Rough figures, taken from calculations and perturbed at random

Crystal & Space group & Case & Method & Remark & Association energy for $\mathrm{F_{O}}$′ + $\mathrm{Si_{Hf}}$′′ ⇌ ($\mathrm{F_{O}}$–$\mathrm{Si_{Hf}}$)′′′ (energy released on pairing) [eV] \\
\hline
HfO2 & Pca21 & F on O's site next to Si on Hf's site & approximate HSE06 hybrid DFT & some electrons of F_O–Si_Hf(-3) may be the host's own & 1.35 \\